{"compound": "Nb2S9", "space_group": "P-1", "system": "F replacing S (F_S), at the chemical potential limit most favorable to the defect", "method": "ML-r2SCAN+rVV10 with HSE06 band edges", "remark": "further charges may be stable", "formation energy with the Fermi level at midgap [eV]": 0.33}